Estimated by a model fitted to DFT

Formula; Method; Remark; Ideal work of separation [J m⁻²]
trigonal Co2AlSi2(01-11)/cubic LaMg2(100) junction; ML-predicted r2SCAN+rVV10; -; 2.4
hexagonal Nb4AlC3(0001)/cubic ZrMo2(111) junction; ML-predicted r2SCAN+rVV10; -; 5.6
P42/n Zr3Si(100) on P63/mmc Lu(10-10); ML-predicted r2SCAN+rVV10; -; 3
orthorhombic PbBr2(001)/cubic ThO2(111) junction; ML-predicted r2SCAN+rVV10; -; 0.4
cubic ScPt3(100)/rhombohedral Ca2AsI(10-14) junction; ML-predicted r2SCAN+rVV10; this method failed a lab check: work of separation; 1.9
orthorhombic PtSi(100)/cubic LaPb3(111) junction; ML-predicted r2SCAN+rVV10; -; 2
body-centered cubic Li(100)/cubic LaMg2(110) junction; ML-predicted r2SCAN+rVV10; -; 1.3
P42/mnm TaO2(100) on P63/mmc Zr2InN(0001); ML-predicted r2SCAN+rVV10; -; 2.9
hexagonal Y5Ge3(0001)/rhombohedral RbTbSe2(0001) junction; ML-predicted r2SCAN+rVV10; this method failed a lab check: work of separation; 0.7
I4/mcm Zr2Ni(110) on I4/mmm TaNi2(112); ML-predicted r2SCAN+rVV10; -; 4.7
cubic TmAu(111)/cubic PbSe(111) junction; ML-predicted r2SCAN+rVV10; this method failed a lab check: work of separation; 1.9
Co(0001) bonded to NaTaO3(001) (orthorhombic perovskite type); ML-predicted r2SCAN+rVV10; this method failed a lab check: a work of adhesion's change between two substrates; 1.3
P63/mmc Zn(10-10) on I41/amd TiO2(101); ML-predicted r2SCAN+rVV10; this method failed a lab check: work of separation; 0.5
body-centered cubic Li(110)/cubic SrZrO3(100) junction; ML-predicted r2SCAN+rVV10; this method failed a lab check: work of separation; 1.1
Li(110) bonded to NiGe(210) (MnP type); ML-predicted r2SCAN+rVV10; this method has passed no lab check, and failed one on pairs that react; 2.1
Ag(111) bonded to TiC(001) (rock salt type); ML-predicted r2SCAN+rVV10; this method has passed no lab check, and failed one on pairs that react; 1.6
cubic LaZn(110)/hexagonal MnTe(10-12) junction; ML-predicted r2SCAN+rVV10; this method failed a lab check: work of separation; 1.4
orthorhombic Pb2OClF(010)/cubic CdS(100) junction; ML-predicted r2SCAN+rVV10; -; 1.1
tetragonal Mo3B2(100)/C11b TaNi2(001) junction; ML-predicted r2SCAN+rVV10; -; 5.4
Pb(111) on N-ended Ta2N(11−21) (ε-Fe2N structure); ML-predicted r2SCAN+rVV10; this method has passed no lab check, and failed one on pairs that react; 0.9
hexagonal Nb2AlC(0001)/trigonal BaMg2Bi2(0001) junction; ML-predicted r2SCAN+rVV10; this method failed a lab check: work of separation; 2.1
cubic Laves phase YRh2(111)/orthorhombic YAlO3(110) junction; ML-predicted r2SCAN+rVV10; this method failed a lab check: work of separation; 2.5
RuAl(110) bonded to LiCl(110) (rock salt type); ML-predicted r2SCAN+rVV10; this method failed a lab check: a work of adhesion's change between two substrates; 0.6
Hf(0001) on Bi2O3(−101) (bismite structure); ML-predicted r2SCAN+rVV10; this method failed a lab check: a work of adhesion's change between two substrates; 3